{"formula": "thallous hexafluorophosphate (TlPF₆)", "sg": "#148", "xc": "ML-r²SCAN+rVV10", "conduction-band effective mass [m0]": 0.88}
{"formula": "tetragonal NiSi₃P₄(102) on a high-temperature barium germanate (001) substrate", "xc": "ML-r²SCAN+rVV10", "remark": "this method failed a lab check", "ideal work of separation [J m-2]": 0.94}
{"formula": "ZrTiWO6", "sg": "P-31m", "xc": "ML-r²SCAN+U+rVV10", "shear elastic modulus [GPa]": 105}
{"formula": "DyFSe", "sg": "#129", "case": "F_Se + Se_F antisite pair, charge: 0", "xc": "ML-r2SCAN", "formation energy of a pair of neighbouring anti-site defects [eV]": 2.70}
{"formula": "AgRhSe₂", "sg": "#166", "case": "at 300 kelvin", "xc": "ML-r2SCAN", "lattice thermal conductivity without isotope scattering [W/mK]": 8.2}
{"formula": "Al(N) alloy at 400 K", "xc": "ML-r2SCAN", "ΔG_seg (bulk → GB) [eV]": -0.41}
{"formula": "K2RbCdBiSb", "sg": "Pmc21", "xc": "ML-r²SCAN+rVV10", "ΔH_f [eV atom⁻¹]": -0.49}
{"formula": "non-crystalline Ge₀.₇₇Ta₀.₁₅Ca₀.₀₈O₁.₉₉₅", "xc": "ML-r²SCAN with HSE06's shift", "remark": "a learned potential made the glass; this method failed a lab check", "predicted optical gap E_opt from Tauc extrapolation [eV]": 4.85}